Estimated by a model fitted to DFT

Sn in place of one Al atom beside a Ga atom occupying an Al site in w-AlN was studied in ML-predicted HSE06, where its fixed-charge binding energy (q = +1) equals 0 eV. Within ML-predicted HSE06, La on Hf's site next to S on O's site in Hf0.5Zr0.5O2 in hafnia's polar orthorhombic form, with Hf and Zr in alternate (001) planes (remark: shallow levels aren't counted) is found to have a +1/-1 level relative to the VBM of 2.33 eV. A single Lu atom replacing Si adjacent to an extra Cu atom between lattice sites in silicon was studied in estimated HSE06, where its binding energy (positive if they attract) (Lu_Si(0) + Cu_i(+1) → Lu_Si–Cu_i(+1)) equals 0.58 eV. Within ML-predicted HSE06, the Cd_Ga-Fe_Ga pair in zinc-blende GaP is found to have a reaction energy gain for Cd_Ga(-1) + Fe_Ga(0) → Cd_Ga–Fe_Ga(-1) of 0.11 eV.